| Formula | Symmetry | Functional | Cohesive energy (E_coh) [eV per atom] |
|---|---|---|---|
| K5NaSiS5 | C2/c | ML-r2SCAN | 3.4 |
| Sc5Nb3S | P63/mcm | ML-r²SCAN+rVV10 | 5.3 |
| Co5Sn11Ni3Sr13 | P-1 | ML-r2SCAN | 3.5 |
| Y2ScMgSb | P4/mmm | ML-r2SCAN | 3.8 |
| CoAl2Si | P2_1/m | ML-r2SCAN | 4.4 |
| AgZn5Ga7 | Imm2 | ML-r2SCAN | 2.2 |
| Eu2Ni4Sn3Sb | P-4m2 | ML-r2SCAN | 4.0 |
| U2IrGe | P2_1/m | ML-r2SCAN | 6.1 |
| Ti4C2P | Cmcm | ML-r2SCAN | 6.4 |
| Cu3SeI2 | Imm2 | ML-r2SCAN | 3.0 |
| Y2LaAg2Sn2 | R-3m | ML-r2SCAN | 4.1 |
| Zn2Cu2O3 | P-1 | ML-r2SCAN | 3.8 |
| LiTa3Ir3AlGe2 | Imm2 | ML-r2SCAN | 6.5 |
| Ag3VTe4 | P-43m | ML-r2SCAN | 3.1 |
| Zr12AlIn3Si2Bi8 | Pm | ML-r2SCAN | 4.6 |
| Au3Ti4F16 | P-4m2 | ML-r2SCAN | 4.9 |
| Rb7SnI6Br3 | P2 | ML-r2SCAN | 2.8 |
| YZr2RhPt2Al3 | Amm2 | ML-r2SCAN | 5.9 |
| Ti4IrCu3 | I4/m | ML-r2SCAN | 5.0 |
| Zr4CoRh | I422 | ML-r2SCAN | 5.9 |
| YFe2Cu6I10 | P321 | ML-r2SCAN | 3.0 |
| Sr2Pd2Bi | P6_3/mmc | ML-r2SCAN | 3.5 |
| YAu3Ni | P2_1/m | ML-r2SCAN | 4.3 |
| Zr2Ir4O11Cl2 | P-1 | ML-r²SCAN+rVV10 | 5.8 |